- rhombohedral IrCo₂Ca (R3m, No. 160): ML-r2SCAN meta-GGA visible light transmittance of a 10 nm film 23.1 %
- YPt2Al (P4/mmm): ML-r2SCAN meta-GGA visible light transmittance of a 10 nm film 28.6 %
- monoclinic SnRhS₄ (P2/m, No. 10): ML-r2SCAN meta-GGA visible light transmittance of a 10 nm film 51.3 %
- Ni6Ge2Al (C2): ML-r2SCAN meta-GGA visible light transmittance of a 10 nm film 30.9 %
- Zr5Cu3B (P63/mcm): ML-r2SCAN meta-GGA visible light transmittance of a 10 nm film 24.8 %
- hexagonal LaYCuSi₂Au (P6̄m2, No. 187): ML-r2SCAN meta-GGA visible light transmittance of a 10 nm film 35.1 %
- BaCoRuSi2 (I-4m2): ML-r2SCAN meta-GGA visible light transmittance of a 10 nm film 36.1 %
- Ta2Pd3Pt4 (C2/m): ML-r2SCAN meta-GGA visible light transmittance of a 10 nm film 15.5 %